## SrCaSb2O5 in C2/c
ML-DFT-r2SCAN results
shear modulus: 22 GPa

## La6PdGa2 in Pmma
ML-DFT-r2SCAN results
formation energy: -0.5 eV/atom

## LiTiF5 in C2/c
ML-r2SCAN+U results
remark: without LO-TO splitting
highest zone-center phonon: 707 cm-1

## amorphous Ni–Ta–Co–W (64 at.% Ni, 26 at.% Ta, 5 at.% Co and 5 at.% W)
ML-DFT-r2SCAN results
remark: a learned potential made the glass
density: 12.7 g/cm³

## Mn4NiPt5 in Pmmm
ML-DFT-r2SCAN results
predicted band gap: 0.0 eV

## HfPb2(001) surface in P2/m
an ML model of the study of adsorption in HSE06+D4 (starting from r2SCAN's structures) results
adsorption energy of CO by HSE06+D4: -1.0 eV

## BeGa2SiN4 in Pmn21, neutral N-site vacancy (V_N), N-rich
ML-DFT-r2SCAN results
formation energy: 4.8 eV

## Cs2V5O13 in I4mm
ML-HSE06, on the structure from r2SCAN+U results
electronic permittivity: 3.2

## Al2Se5 in I4/m, (100) surface, from the bulk band edges
ML-r2SCAN+rVV10 results
ionization potential: 6.3 eV

## Li2SnGeS4 in I-42m
ML-r2SCANh results
predicted band gap: 2.6 eV

## Zn35PtTe36 in Pmm2
ML-r2SCAN+rVV10 results
shear modulus: 23 GPa

## cubic Ge (110) covered by tetragonal Rb2HgO2 (001)
ML-r2SCAN+rVV10 results
remark: this method failed a lab check
work of separation: 0.3 J/m²